Estimates, from a fitted model

Each compound, then its ML-estimated bandgap [eV]
NaCd2Br5 = 3.95
NaPrAg2SnO4 = 2.23
MgCd5O6 = 2.68
HfS1.91Te0.09 = 1.52
Gd2Sn2S1.05O5.95 = 3.23
Pna21 Li0.7Ag0.3AlSe2 = 3.35
Ba2NiSO6 = 3.94
KScGeS4 = 2.54
Cs2SnBr4.8Cl1.2 = 3.30
CsAsS2 = 2.63
K9Be6Al3Sb10 = 1.24
Al0.92Ga0.08N = 5.76
Pnma InBi0.92Eu0.08O3 = 2.75
ordered Sn0.5Ge0.5Te3 = 0.52
Hf0.53Ti1.47O4 = 3.32
Cd0.64Hg0.36Te = 0.63
ZnGeP0.6As1.4 = 1.48
Na0.5GePb1.75S3.2O0.8 = 2.26
Bi0.79Sb1.21Se3 = 0.91
EuSnGeWS7 = 1.54
Zn0.15Co0.85O = 2.85
C2/c Na1.8Cu0.2B2Se7 = 1.92
Hf3S7As2 = 1.65
Hg7.5As3.96P0.04Cl6 = 1.79